crystal & method & remark & n-type Schottky barrier height [eV] \\
\hline
Pt2Si (101) [I4/mmm] contact to CaS (100) [Fm-3m] & ML-r2SCAN+rVV10 with HSE06 band edges & this method failed a lab check & 1.38 \\
Ta2N (10-10) [P-31m] contact to Ag2SiO3 (011) [P2_12_12_1] & ML-r2SCAN+rVV10 with HSE06 band edges & this method failed a lab check & 0.13 \\
P21/c MoO2(10-1) on R3m MoS2(0001) & ML-r2SCAN+rVV10 with HSE06 band edges & this method failed a lab check & 0.93 \\
I-4 Ti3Ge(100) on R-3m BaSiF6(11-20) & ML-r2SCAN+rVV10 with HSE06 band edges & this method failed a lab check & 2.82 \\